Estimates, from a fitted model

# ML-estimated bandgap [electron-volts]; ML-estimated Young's modulus [GPa]; ML-estimated bulk modulus [GPa]; ML-estimated formation enthalpy [eV/atom]; ML-estimated Debye temperature [K]
TiAg2SO6 | 2.94 58 69 -1.65 280
NaSc2Ag3Te5 | 0.74 47 42 -0.83 180
Ag₂KS₃Tl | 1.52 30 28 -0.47 160
Ho4TmBi11O24 | 2.88 100 76 -2.07 280
MoS₁.₇Se₀.₃ | 1.85 90 55 -0.96 310
Tc3S4Cl | 1.35 56 36 -0.71 250
Lu₀.₃₉Tm₀.₆₁VO₄ [I4₁/amd, No. 141] | 3.64 140 140 -3.16 410
Ba₂NbN₃ | 2.27 80 68 -1.21 270
CsTbTe2 | 2.26 42 29 -1.61 160
Si₆P | 1.10 150 90 -0.10 580
Si₀.₀₁Sn₀.₉₉P₂S₆ | 2.29 33 25 -0.34 220
Ba₆Ga₂GeS₁₁ | 2.99 57 44 -1.83 240
Ba₂Sr₂B₄Se₁₀ | 2.65 37 29 -1.17 190
AgCd₂AlSe₄ | 1.86 46 53 -0.70 190
RhSb₁.₉Ge₀.₁ | 0.53 150 120 -0.41 300
Cs2MgSi3Se8 | 2.90 24 18 -1.02 160
Cs2NaFeBr6 | 1.75 21 18 -1.56 140
DyAl₀.₃In₀.₇O₃ [Pnma, No. 62] | 4.43 190 170 -3.12 440
AgInSiS4 | 2.89 47 40 -0.69 240
ErRu₃Pb₂O₈ | 0.45 150 150 -1.62 320
K2TiTeS5 | 1.80 33 24 -1.08 230
CdSiAg2S4 | 2.72 48 61 -0.57 230
Mg₃C₀.₁N₁.₉ | 2.82 200 130 -0.93 730
CsAl₀.₆W₁.₄O₆ | 4.13 76 53 -2.47 280
Al₀.₉₂Ga₀.₀₈N | 5.76 310 210 -1.57 910
Sr₂ZnBr₂O₂ | 3.55 69 50 -2.52 270
K2PdBr6 | 1.60 17 16 -1.12 140
AlP₀.₀₃N₀.₉₇ | 5.73 310 200 -1.61 940
Sr₂SiSe₄ [Pnma, No. 62] | 2.93 44 35 -1.62 210
Ge₀.₄Sn₀.₆O | 1.36 75 43 -1.47 340
CsCuIrSe₃ [P2₁/c, No. 14] | 0.87 39 30 -0.61 150
NaAgS | 1.68 50 45 -0.70 250